A fitted model's guesses:

[ML-r2SCAN] CrTiGe2Sb2 [P4mm]: reflectivity at 650 nm = 53 %
[ML-r2SCAN] Pd3Ni3MgLa3Ca2 [#12]: reflectivity at 650 nm = 54 %
[ML-r2SCAN] MoGa7 [Im-3m]: reflectivity at 650 nm = 47 %
[ML-r2SCAN+rVV10] barium gold gallium antimonide Ba2Au3GaSb4 [#115]: reflectivity at 650 nm = 51 %
[ML-r2SCAN+rVV10] Y4PTe2S [#10]: reflectivity at 650 nm = 38 %
[ML-r2SCAN] yttrium aluminum nitride Y6Al2N [#225]: reflectivity at 650 nm = 57 %
[ML-r2SCAN] Fe-Pd-Cu-Al compound FePdCu2Al4 [#166]: reflectivity at 650 nm = 56 %
[ML-r2SCAN] indium copper silver germanide In3Cu5Ag5Ge3 [#26]: reflectivity at 650 nm = 73 %
[ML-r2SCAN] Nb28Mo5Pd17 [C2/m]: reflectivity at 650 nm = 65 %
[ML-r2SCAN] NiZr2GeP [#65]: reflectivity at 650 nm = 49 %
[ML-r2SCAN] Y2NiIrFe4 [Amm2]: reflectivity at 650 nm = 58 %
[ML-r2SCAN] Sr-Mg-Cd compound SrMg2Cd3 [#191]: reflectivity at 650 nm = 74 %
[ML-r2SCAN] V-Pt-Ga compound VPtGa [#65]: reflectivity at 650 nm = 52 %
[ML-r2SCAN] Ba4ZrZn5 [P4/mmm]: reflectivity at 650 nm = 55 %
[ML-r2SCAN] Sc-Co-Ga compound Sc4CoGa12 [#229]: reflectivity at 650 nm = 60 %
[ML-r2SCAN] YAl11In4Ga5Pt [C2/m]: reflectivity at 650 nm = 76 %